Estimated by a model fitted to DFT

Q: What does ML-predicted DFT-HSE06 give for a complex of a carbon interstitial defect and an iron interstitial defect in cubic In2O3?
A: The binding energy (positive if they attract) (C_i(+1) + Fe_i(+1) → C_i–Fe_i(+2)) is 0.6 eV.

Q: What does surrogate DFT-r2SCAN give for V(O)-mediated Te(O) diffusion in Al2O3 (C2/m) (θ-phase, q = +2)?
A: The migration barrier is 2.93 eV.

Task: estimate the estimated DFT-HSE06 result for a complex of cadmium incorporated on the hafnium sublattice and strontium incorporated on the hafnium sublattice in ferroelectric orthorhombic HfO2.
Answer: binding energy (positive if they attract) (Fermi level at the host's own trapped hole's level) 0 eV

Task: estimate the ML-DFT-HSE06 result for a complex of magnesium incorporated on the germanium sublattice and a nickel interstitial defect in α-quartz GeO2 (remark: shallow levels aren't counted).
Answer: transition level above valence band (0/-1) 3.86 eV

Q: What does surrogate DFT-HSE06 give for a complex of nitrogen incorporated on the oxygen sublattice and a sodium interstitial defect in ordered Hf0.5Zr0.5O2 (Pc) (an ordered alloy)?
A: The binding energy (positive if they attract) (N_O(+5) + Na_i(+1) → N_O–Na_i(+6)) is -0.31 eV.

Task: estimate the estimated DFT-HSE06 result for a complex of zinc incorporated on the silicon sublattice and a native silicon interstitial in 4H-SiC (P63mc).
Answer: binding energy (positive if they attract) (Zn_Si(-2) + Si_i(+2) → Zn_Si–Si_i(0)) 3.21 eV

Task: estimate the ML-predicted DFT-HSE06 result for a complex of niobium incorporated on the gallium sublattice and titanium incorporated on the zinc sublattice in InGaZnO4 (P2/m) (an ordered alloy).
Answer: binding energy (positive if they attract) (between neutral defects) -0.76 eV

Q: What does ML-predicted DFT-HSE06 give for a complex of a silicon-on-nitrogen antisite and strontium incorporated on the silicon sublattice in beta-Si3N4?
A: The binding energy (positive if they attract) (between neutral defects) is 5.07 eV.

Q: What does ML-estimated DFT-HSE06 give for a complex of magnesium incorporated on the zirconium sublattice and magnesium incorporated on the zirconium sublattice in zircon-type ZrSiO4?
A: The binding energy (positive if they attract) (Mg_Zr(-2) + Mg_Zr(-2) → Mg_Zr–Mg_Zr(-4)) is -1.15 eV.

Task: estimate the ML-predicted DFT-HSE06 result for a complex of a substitutional nitrogen impurity and a substitutional palladium impurity in diamond cubic Si (Fd-3m) (remark: shallow levels aren't counted).
Answer: transition level below conduction band (0/-1) 0.52 eV

Task: estimate the ML-predicted DFT-HSE06 result for a complex of rhenium incorporated on the gallium sublattice and a chlorine interstitial defect in zincblende GaAs (F-43m) (remark: shallow levels aren't counted).
Answer: transition level below conduction band (+2/+1) 1.24 eV

Q: What does estimated DFT-HSE06 give for C on F's site next to a vacancy of F in CaF2 (Fm-3m) (remark: shallow levels aren't counted)?
A: The transition level above valence band (+4/+2) is 3.71 eV.

Task: estimate the ML-predicted DFT-HSE06 result for a complex of potassium incorporated on the zinc sublattice and a vacancy on the zinc sublattice in zincblende ZnSe.
Answer: binding energy (positive if they attract) (between neutral defects) 1.35 eV

Q: What does estimated DFT-HSE06 give for a complex of a vacancy on the zirconium sublattice and a copper interstitial defect in m-ZrO2 (remark: shallow levels aren't counted)?
A: The transition level above valence band (-2/-3) is 3.51 eV.

Task: estimate the ML-DFT-HSE06 result for a complex of antimony incorporated on the gallium sublattice and a native nitrogen interstitial in α-GaN.
Answer: binding energy (positive if they attract) (Sb_Ga(+2) + N_i(-1) → Sb_Ga–N_i(+1)) 1.48 eV

Task: estimate the surrogate DFT-HSE06 result for a complex of carbon incorporated on the oxygen sublattice and a nitrogen interstitial defect in B1 MgO.
Answer: binding energy (positive if they attract) (C_O(0) + N_i(+1) → C_O–N_i(+1)) 3.63 eV